README: all listed values are machine-learned estimates of what the stated method would give and should not be cited as calculations or measurements. Some random noise has been added.

With exchange and correlation described by ML-estimated r2SCAN, the segregation energy for the B_Si substitutional defect at an interface site in the Mo3Ga (relaxed from COD 4003990)/Si(001) stack (remark: an idealized interface) is about -1.1 eV.
This section concerns the N_O substitutional defect and Se at a site normally held by O in adjacent positions in the CeO2 lattice, whose association energy (energy released on pairing, with all species neutral) in ML-estimated HSE06 is about 0.2 eV.
According to ML-estimated HSE06, the pair dissociation energy (energy needed to split the neutral pair into isolated neutral defects) for interstitial Cl captured by a vacancy on the Ga sublattice in GaP equals 2.83 eV.
At the ML-estimated r2SCAN level, the work of adhesion (energy per area to part the interface into relaxed surfaces, leaving the impurity where the energy is lower) for Nb(110) in contact with SrO-ended cubic perovskite-type SrTiO3(001) across an interface containing C impurities at 3.3e14 cm⁻² (remark: not checked against measurements) is 1.0 J/m2.
ML-estimated r2SCAN+rVV10 predicts the relaxed adhesion energy (work per area to split the interface, minimized over which surface keeps the impurity) for CoAl(110) deposited over 0.61 ML of Si on TiO2(101) (rutile structure) (remark: this method failed a lab check: a work of adhesion's change between two substrates) to be 1.63 J/m².
For the relaxed separation work of an overlayer of Al3Sc(111) on molybdenum disilicide-type WSi2(001) with N at 0.42 monolayer coverage at the buried interface (remark: not checked against measurements), ML-estimated r2SCAN yields about 1.8 J/m².
Applied to one Ga atom in place of a host Ge atom at an interface site in the YGe (CrB type)/Ge(001) stack (remark: an idealized interface), ML-estimated r2SCAN gives the interface segregation energy (referenced to the dopant inside the semiconductor, negative if the best interface site attracts it) as -1.2 eV.
Method: ML-estimated r2SCAN; property: solute segregation energy (energy with the dopant at its preferred interface site less that with it in the semiconductor); structure: an extra Zn atom between lattice sites at the interface of Si(001) with an overlayer of amorphous Al2Hf2O7 (remark: an idealized interface; a learned potential made the glass); value: -1.05 eV.
For a system consisting of the first-neighbour pair formed by one Y atom in place of a host Ge atom and Nb occupying one Ge site in Ge, the ML-estimated HSE06 pair binding strength (energy by which the neutral pair lies below its separate neutral constituents) is about 3.01 eV.
For the defect-pair binding energy for the nearest-neighbour configuration of Au at an interstitial site and Ba occupying one Hf site in HfO2 (P21/c) (remark: all defects neutral), the ML-estimated HSE06 value is 1.9 eV.
System: the nearest-neighbour pair of Te at a site normally held by C and the As_C substitutional defect in 4H-SiC; functional: ML-estimated HSE06; binding energy (neutral pair relative to its separate neutral parts, positive if bound): 0.4 eV.
Estimated defect-defect binding energy for a single Li interstitial and an interstitial vanadium atom on neighbouring sites in diamond (remark: all defects neutral) (ML-estimated HSE06): 3.3 eV.
What does ML-estimated r2SCAN give for the segregation energy (negative when the best interface site is more stable than a site inside the semiconductor) of substitutional P at the interface between V3Si and Si(110) (remark: an idealized interface)? -0.39 eV.
Turning to Li(110) on HfC(110) (rock salt structure) with 1.3e15 B atoms per square centimetre between them (remark: not checked against measurements), the ML-estimated r2SCAN relaxed work of adhesion amounts to 1.9 J/m².
Question: For As on the Si sublattice sitting between the BaGe6 film and the Si(001) surface (remark: an idealized interface), what is the interfacial dopant segregation energy in ML-estimated r2SCAN? Answer: -1.5 eV.
For the Zn_Cu substitutional defect next to the Sc_i defect in cuprite Cu2O, ML-estimated HSE06 gives the pair binding energy (neutral charge states, negative if unbound) as about 1.4 eV.
